Learned estimates of DFT results for materials that may not exist:

ML-r2SCAN predicts that V5Tl3O14 [Pmn21] has an electronic dielectric constant of 4.65.